All results below come from a machine-learned surrogate that estimates what the named method would give; none is a calculation or measurement. Some random noise has been added.

With the ML-estimated r²SCAN functional, the energy of segregation (dopant at the optimal interface site minus dopant in the semiconductor) for a substitutional aluminum atom at the interface of germanium (110) with an overlayer of Zr₅Ge₃ (Mn5Si3 type) (remark: an idealized interface) works out to about -0.8 eV.
The predicted dopant segregation energy for the carbon interstitial placed at the silica-on-silicon (001) interface (remark: an idealized interface; a learned potential made the glass), using ML-estimated r²SCAN, is -0.8 eV.
The ML-estimated r²SCAN result for the dopant segregation energy of an interface between Hf₅Ge₃ and silicon (110) containing a single niobium interstitial (remark: an idealized interface) is -3.3 eV.
With ML-estimated r²SCAN, the segregation energy per dopant atom for interstitial carbon at the interface of barium monogermanide on silicon (111) (remark: an idealized interface) is -1.9 eV.
The predicted interfacial segregation energy for boron on a host lattice site sitting between the YIn (relaxed from COD 1539397) film and the germanium (110) surface (remark: an idealized interface), using ML-estimated r²SCAN, is about -0.8 eV.
Going by ML-estimated r²SCAN, the segregation energy (best interface site versus semiconductor bulk, negative values favour pile-up) for the Ti_i defect at the plane of contact between erbium bismuthide and silicon (110) (remark: an idealized interface) should be -1.66 eV.
Question: For the hafnium nitride (rock salt)/germanium (110) interface with antimony substituting for Ge (remark: an idealized interface), what is the interface segregation energy in ML-estimated r²SCAN? Answer: -1.22 eV.
